{"formula": "Ta₂O₅ (100)/AgCu₂PS₄ (010) interface", "xc": "ML-r²SCAN+rVV10 with HSE06 band edges", "VBM of the film relative to the substrate [eV]": -2.76}